Output of a DFT surrogate for real and hypothetical materials:

AsS$_{2}$ (C2/m, No. 12) by ML-r2SCAN+rVV10 -> shear modulus 16.0 GPa
C$_{5}$Cr$_{3}$In$_{3}$Nb$_{6}$ (C2/m, No. 12) by ML-r2SCAN -> shear modulus 97 GPa
C$_{2}$SY$_{2}$ (Pm, No. 6) by ML-r2SCAN -> shear modulus 56 GPa
Mg4Nb3V3Cr2Ge4 (P63/mmc) by ML-r2SCAN -> shear modulus 70 GPa
AlP$_{3}$Sr$_{3}$ (Cmce, No. 64) by ML-r2SCAN+rVV10 -> shear modulus 28.7 GPa
BaCoS$_{4}$TiU (C2/m, No. 12) by ML-r2SCAN -> shear modulus 36.2 GPa
Al$_{2}$O$_{6}$Te (Pnma, No. 62) by ML-r2SCAN -> shear modulus 117 GPa
AlO$_{6}$Rb$_{4}$Sb (C2, No. 5) by ML-r2SCAN -> shear modulus 32.2 GPa
AlLa$_{3}$Si$_{2}$ (Pnma, No. 62) by ML-r2SCAN -> shear modulus 34.3 GPa
NdNiGa2 (Cmmm) by ML-r2SCAN -> shear modulus 54 GPa
I$_{2}$NaNi (R$\bar{3}$m, No. 166) by ML-r2SCAN+U -> shear modulus 11.2 GPa
Pt$_{16}$ScZr (Imm2, No. 44) by ML-r2SCAN -> shear modulus 74 GPa
HMgNbO4 (P4322) by ML-r2SCAN -> shear modulus 49.0 GPa
AgBa$_{2}$Te$_{4}$ (P$\bar{4}$m2, No. 115) by ML-r2SCAN+rVV10 -> shear modulus 18.0 GPa
Al$_{7}$Pt$_{2}$Sr$_{3}$Y$_{2}$ (C2/m, No. 12) by ML-r2SCAN -> shear modulus 38.4 GPa
CoGeMgRu (F$\bar{4}$3m, No. 216) by ML-r2SCAN -> shear modulus 92 GPa